# A fitted model's guesses for real and hypothetical materials (not calculations)

At the ML-r2SCAN+rVV10 level, I-42m Cu2ZnGeSe4 (103) with an I41/a NbO2 (101) overlayer (remark: this method failed a lab check) shows a work of interfacial separation of 1.0 J/m^2. According to ML-r2SCAN+rVV10, Pca21 ZrO2 (100) with a Cmc21 Zn2PN3 (100) overlayer (remark: this method failed a lab check) has a work of interfacial separation of 2.1 J/m^2. At the ML-r2SCAN+rVV10 level, Pm-3m CoAl(110) on Fd-3m MgAl2O4(100) (remark: this method failed a lab check) shows a work of interfacial separation of 1.8 J/m^2. At the ML-r2SCAN+rVV10 level, Cmcm TaB (111) with a Fm-3m Au (100) overlayer (remark: this method failed a lab check) shows a work of interfacial separation of 3.2 J/m^2.